Estimates from a network trained on simulations:

[ML-r2SCAN] Hf8Pd3Cu in P4/mmm, pair of Pd_Hf and Hf_Pd antisite defects, charge: 0: energy cost of swapping two nearby atoms = 1.9 eV
[ML-r2SCAN] Co11Si5 in Pm-3m, pair of Co_Si and Si_Co antisite defects, charge: 0: energy cost of swapping two nearby atoms = 0.3 eV